At the ML model of a dielectric-dependent hybrid with spin–orbit coupling level, β-Al0.75In0.25GaO3/β-Al0.5In0.5GaO3 on β-Ga2O3(001) (remark: this method failed a lab check) shows a hole barrier from the first layer into the second of -0.26 eV.